According to ML-r2SCAN+rVV10 with HSE06 band edges, Fm-3m CaF2(111) deposited on Fm-3m SrO(100) has a valence-band edge of the film above that of the substrate of -4.34 eV.
According to ML-r2SCAN+rVV10 with HSE06 band edges, P63/mmc CuScO2(10-10) on P-3m1 Rb2PtC2(10-10) has a valence-band edge of the film above that of the substrate of -2.69 eV.
According to ML-r2SCAN+rVV10 with HSE06 band edges, I-42d CuInS2(101) deposited on P31c Si3N4(10-10), coincidence cell 2 has a valence-band edge of the film above that of the substrate of 1.23 eV.
According to ML-r2SCAN+rVV10 with HSE06 band edges, Ia-3 Dy2O3(110) deposited on Pm-3m BaSnO3(110) (remark: 4f levels left out) has a valence-band edge of the film above that of the substrate of 0.56 eV.
According to ML-r2SCAN+rVV10 with HSE06 band edges, P4/nmm BiOI(001) deposited on Pm-3m Ca3PN(110) has a valence-band edge of the film above that of the substrate of -2.51 eV.
According to ML-r2SCAN+rVV10 with HSE06 band edges, Pnma YScO3(110) deposited on C2/c BiVO4(11-1) has a valence-band edge of the film above that of the substrate of -0.23 eV.
According to ML-r2SCAN+rVV10 with HSE06 band edges, R3m BaTiO3(11-20) deposited on C2/c LuNbO4(110) has a valence-band edge of the film above that of the substrate of 0.13 eV.
At the ML-r2SCAN+rVV10 with HSE06 band edges level, C2/c GdNbO4(110) deposited on Pnnm In4Se3(010) (remark: 4f levels left out) shows a valence-band edge of the film above that of the substrate of -2.87 eV.
According to ML-r2SCAN+rVV10 with HSE06 band edges, Pa-3 MgTe2(110) on I-42m Cu2CdGeTe4(110) has a valence-band edge of the film above that of the substrate of -0.44 eV.
According to ML-r2SCAN+rVV10 with HSE06 band edges, R-3m TlBiS2(01-12) deposited on F-43m InP(110) has a valence-band edge of the film above that of the substrate of 0.22 eV.
At the ML-r2SCAN+rVV10 with HSE06 band edges level, Fm-3m CaSe(100) deposited on P-3m1 CaHg2As2(10-11) shows a valence-band edge of the film above that of the substrate of -1.46 eV.
At the ML-r2SCAN+rVV10 with HSE06 band edges level, I4/mmm Li2CN2(101) deposited on C2/c BiVO4(11-1) shows a valence-band edge of the film above that of the substrate of 0.94 eV.
At the ML-r2SCAN+rVV10 with HSE06 band edges level, F-43m CdTe(110) deposited on Pmn2_1 Cu2CdSiS4(110) shows a valence-band edge of the film above that of the substrate of 0.08 eV.
At the ML-r2SCAN+rVV10 with HSE06 band edges level, Cmcm SnSe(010) deposited on P6_3/mmc MoTe2(0001), coincidence cell 2 shows a valence-band edge of the film above that of the substrate of 0.69 eV.
At the ML-r2SCAN+rVV10 with HSE06 band edges level, P2_1/c Ca3WO6(10-1) deposited on R-3m YOF(0001) shows a valence-band edge of the film above that of the substrate of 0.15 eV.
According to ML-r2SCAN+rVV10 with HSE06 band edges, P4/nmm SrHBr(001) deposited on Fm-3m GeTe(100) has a valence-band edge of the film above that of the substrate of -2.63 eV.